Machine-learning estimates, not calculations

Compound, Method, Work of separation [J/m²]
F-43m InP(100) grown on F-43m CdSe(100), estimated r2SCAN+rVV10, 2.5